Machine-learning estimates, not calculations

ML-estimated r2SCAN+rVV10 run on tetragonal NbAs(103)/tetragonal ZrAl3(001) junction finished: work of separation = 2.2 J/m²
ML-estimated r2SCAN+rVV10 run on cubic LaCd(110)/rhombohedral AlF3(10-14) junction (remark: this method failed a lab check: work of separation) finished: work of separation = 1 J/m²
ML-estimated r2SCAN+rVV10 run on α-Pa(110)/zinc-blende AlSb(111)A junction (remark: this method failed a lab check: work of separation) finished: work of separation = 2.2 J/m²
ML-estimated r2SCAN+rVV10 run on Mg(0001) on a B-ended HfB2(0001) substrate (remark: this method has passed no lab check, and failed one on pairs that react) finished: work of separation = 3.7 J/m²